Read every value below as a machine-learned estimate of what the stated method would give, not as a calculation or measurement. Some random noise has been added.

Result for Bi(0001) in contact with AlN(10-10) across an interface containing 8.3 atoms/nm² of N (remark: this method failed its lab check), surrogate r2SCAN+rVV10 level, relaxed work of separation: 0.5 J m⁻².
With the surrogate DFT-r2SCAN functional, the interface segregation energy (lowest-energy interface site minus semiconductor bulk site) for substitutional B on the Si site at the buried interface of ZrSi2-covered Si(110) (remark: an idealized interface) works out to about -1.4 eV.
With the surrogate r2SCAN+rVV10 functional, the interfacial work of separation for a film of In(101) on La-ended La2SiO5(010) with 1.42 ML of B at the interface (remark: this method failed a lab check: a work of adhesion's change between two substrates) works out to 0.69 J m⁻².
If you need the pair binding energy (neutral defects, energy cost of separating the pair) for Zn in an interstitial position adjacent to Ta in an interstitial position in zinc blende SiGe (an ordered alloy), surrogate DFT-HSE06 gives about 0.8 eV.
The binding energy (positive if they attract) (between neutral defects) that surrogate DFT-HSE06 assigns to the Sc–Ni complex (Sc(Ge)–Ni(Ge)) in zinc-blende Si0.5Ge0.5 (ordered alloy) is about 0.9 eV.
With exchange and correlation described by surrogate DFT-r2SCAN, the relaxed work of separation for BaO-ended BaZrO3(001) coated with Ti(0001), with 7.4e14 atoms/cm² of Si at the boundary (remark: not checked against measurements) is 1.2 J m⁻².
Going by surrogate DFT-HSE06, the binding energy (positive if they attract) (between neutral defects) for Ba replacing Ge complexed with Mn in an interstitial position in zinc-blende Si0.5Ge0.5 (No. 216, an ordered alloy) should be about 2.9 eV.
In the case of the Pt interstitial in the interfacial region of Re (hcp)/Ge(110) (remark: an idealized interface), the solute segregation energy (energy with the dopant at its preferred interface site less that with it in the semiconductor) from surrogate DFT-r2SCAN is -2.58 eV.
For a defect pair of an antimony substitutional on nitrogen and scandium in an interstitial position in beta-silicon nitride, the association energy for neutral pair from neutral constituents (energy cost of separating the pair) at the surrogate DFT-HSE06 level of theory is 0.0 eV.
Surrogate DFT-HSE06 puts the interstitial-to-cluster binding energy for F at an interstitial site bound to a vacancy with two B on neighbouring lattice sites in diamond cubic Si (remark: all defects neutral) at 3.0 eV.
The surrogate DFT-r2SCAN number for the bulk-to-interface transfer energy (dopant energy at the best interface site minus that in the semiconductor) of Mg at a site normally held by Si at the junction of Hf2La2O7 and Si(001) (remark: an idealized interface; a learned potential made the glass) is -1.7 eV.
Result for In(101) on YAlO3(100) with H at a dose of 1.1e15 cm^-2 where the two meet (remark: not checked against measurements), surrogate DFT-r2SCAN level, work of separation (relaxed, with the impurity staying on whichever surface gives the lower energy): 0.02 J m⁻².
With surrogate DFT-HSE06, the binding energy (neutral pair relative to its separate neutral parts, positive if bound) for one C atom in place of a host Mo atom as a nearest neighbour of a single Ag atom replacing Te in ML MoTe2 is 1.7 eV.
Evaluating the interface segregation energy (referenced to the dopant inside the semiconductor, negative if the best interface site attracts it) for substitutional Ge on the Si site at the interface of Si(001) with an overlayer of HfZn2 (relaxed from COD 7221109) (remark: an idealized interface) with surrogate DFT-r2SCAN gives 0.02 eV.
For the interstitial detachment energy (cost of moving the added interstitial far from the cluster, all species neutral) for the defect in diamond-cubic germanium made by adding the Na_i defect to a vacant site bordered by two Mg in substitutional positions, the surrogate DFT-HSE06 value is about 1.7 eV.
Result for Se at a site normally held by Si located at the Si(001)/TiIr boundary (remark: an idealized interface), surrogate DFT-r2SCAN level, segregation energy (minimum dopant energy over interface sites minus its energy within the semiconductor): -2.2 eV.
